Crystal; Space group; Case; Theory; Remark; Result
orthorhombic tin sulfide (SnS); Pnma, No. 62; phosphorus substituting for sulfur (PS); ML-HSE06; further charges may be stable; transition level below conduction band (0/-1) 1.15 eV
hexagonal TiHfCSe; P-6m2, No. 187; -; ML-r2SCAN; -; lowest plasma frequency 2.20 eV